ML-r2SCAN+rVV10 gives a-Al$_{0.65}$Si$_{0.29}$Zr$_{0.06}$O$_{x}$ (remark: a learned potential made the glass) a Young's modulus of 121 GPa. ML-r2SCAN+rVV10 with HSE06 band edges gives monolayer arsenene on NiSi2(111) (remark: this method failed a lab check) an electron barrier of 0.75 eV. ML-r2SCAN+rVV10 predicts that Cs$_{2}$RbNaIn$_{2}$Sb$_{4}$ [R3m] has a bulk modulus of 18.5 GPa. ML-r²SCAN gives LaRh2O5 [Pnma] an estimated band gap of 0.00 eV. ML-HSE06 gives the $\mathrm{Ni_{Br}}$ defect in LuOBr [P4/nmm] (remark: further charges may be stable) a transition level above valence band (+1/0) of 2.58 eV. ML-HSE06 predicts that the zirconium oxide Zr$_{3}$O$_{7}$ [P$\bar{1}$] has an electronic permittivity of 4.29. ML-r2SCAN+rVV10 predicts that O$_{17}$H$_{14}$Cu$_{2}$I$_{2}$AsP [P$\bar{1}$] has a hole mass of 20.4 m_e. ML-r2SCAN+rVV10 with HSE06 band edges gives baddeleyite-structured HfO$_{2}$(001) covered by Fe(110) an electron barrier of 1.64 eV.